Machine-learning estimates for materials that may not exist (not first-principles results).

compound  space group  method  density [g/cm³]
Ag2NbXeF11  C2/c  ML-HSE06+D3  4.53
CaBiO2Br  P21/m  ML-r2SCAN+rVV10  5.80
orthorhombic PtOCl2  Immm  ML-r2SCAN+rVV10  6.24
trigonal Co2MgLaSi2  P-3m1  ML-r2SCAN meta-GGA  5.66
tetragonal MoNd2O6  I41/acd  ML-HSE06 hybrid DFT  6.16
orthorhombic Hf2SrBaS6  Pmn21  ML-r2SCAN meta-GGA  5.35
orthorhombic arsenic dioxide (AsO2)  Pmn21  ML-r2SCAN+rVV10  4.41
tetragonal VLiNa2Si2  P-4m2  ML-LAK  2.23
orthorhombic La2Ba2O5  Pbam  ML-PBE0  6.04
tetragonal Ru2Ag2Mn4Ba3O16  P4mm  ML-r2SCAN+U  6.37
monoclinic LiS3  C2  ML-r2SCAN+rVV10  2.05
trigonal CaTlRbBr6  P312  ML-r2SCAN+rVV10  4.00
trigonal W3Cr4TlO14  P3  ML-r2SCAN+rVV10  7.42
cubic BiAu4Y  F-43m  ML-r2SCAN meta-GGA  14.3
cubic AlAuRh2  Fm-3m  ML-r2SCAN meta-GGA  12.5
hexagonal RuCdO3  P63mc  ML-r2SCAN meta-GGA  7.18